Estimates, from a fitted model

For each compound: ML-estimated band gap energy [electron volts]; ML-estimated enthalpy of formation ΔH_f [eV/at.]; ML-estimated hardness [GPa]
Zn0.01Cd0.99Te, 1.5 -0.51 0.60
Cu1.74Bi0.26O, 1.8 -0.59 2.37
FeO0.75S0.25, 1.4 -1.20 3.72
Sb0.3Bi0.7SeI (Pnma), 1.3 -0.34 0.74
YbHoO3, 4.4 -3.86 9.2
Sc0.1Cr1.9O3 (R-3c), 3.2 -2.43 23.2
MnCd3S4O12, 4.2 -1.52 2.69
La4NdAl3O12, 5.8 -3.73 9.8
Cs3EuI6, 2.1 -1.68 0.63
Rb1.5K0.5NiS2, 1.7 -1.01 1.40
BiI0.1Br0.9, 0.31 -0.48 0.59
Ce3OsO7, 1.3 -3.06 9.2
CaSe0.9S0.1O4, 5.1 -1.96 2.47
K6Ge2O7, 4.5 -2.01 2.02
AlCr2SeICl6, 2.0 -1.33 2.00
Li2ZrWO6, 3.9 -2.77 7.4
Rb2NaFeCl6, 2.2 -1.81 1.12
HfS4Zn2 (Cmmm), 2.2 -1.30 3.11
SrMgB2O5, 6.6 -3.05 6.3
Si0.5Ge0.5Bi12O20, 3.3 -1.40 3.64
Ga1.97Cu0.03S2.95, 2.9 -1.03 4.63
Lu0.99Pr0.01PO4, 8.6 -3.39 8.1
MnCdAg2S4, 1.6 -0.49 1.45
Rb3YbHgS4, 2.4 -1.43 1.38